compound; space group; theory; elastic shear modulus [GPa]
CsKLiPO4; Pnma; ML-r2SCAN; 20.7
KSrMnFeVO5(PO4); C2/m; ML-r2SCAN+U; 34.8
InAl(CO3)2; R-3; ML-r2SCAN; 39.2
Hf5B6; Cmmm; ML-r2SCAN+rVV10; 196